A fitted model's guesses for known or invented materials (not first-principles results).

## VB2 on GaSb(001)
ML-r2SCAN with HSE06 band edges results
remark: this method failed a lab check
hole barrier: 0.16 eV

## rhombohedral Ti2NiAl3 (R-3m, rhombohedral)
ML-DFT-r2SCAN results
bulk over shear modulus: 1.34

## orthorhombic Ca4In3Si (Pmm2, orthorhombic)
ML-DFT-r2SCAN results
volume: 29.3 Å³/atom

## I-42d CuInSe2(110) on Pnma MoO3(100)
ML-r2SCAN+rVV10 with HSE06 band edges results
conduction offset (film less substrate): 0.10 eV

## cubic Cs2SnCl6 (Fm-3m, cubic)
ML-r2SCAN+rVV10 results
estimated gap slope with log volume: 1.48 eV

## tetragonal Zr5GeB2 (I4/mcm, tetragonal)
ML-DFT-r2SCAN results
bulk over shear modulus: 1.76

## tetragonal Cd3ZnTe4 (I-42m, tetragonal), Hg in an interstitial position
ML-r2SCAN, against HSE06's band edges results
defect's deepest level, from the nearer band edge: 0.53 eV

## tetragonal HfPt6Sn (P4/mmm, tetragonal)
ML-DFT-r2SCAN results
cohesive energy with spin-orbit coupling: 5.74 eV/atom

## MgCdGe2As4 (I-4)
ML-DFT-HSE06 results
birefringence: 0.042

## triclinic Ir4HfB4 (P-1, triclinic)
ML-DFT-r2SCAN results
density: 15.4 g/cm³

## tetragonal Ce2Ni3Ge4Ir (P4/nmm, tetragonal)
ML-DFT-r2SCAN results
interband ε2 (0.75 eV): 47.0

## Pm-3m ScPt(111) on F-43m GaAs(111)B
ML-r2SCAN+rVV10 results
interface dipole: -1.08 eV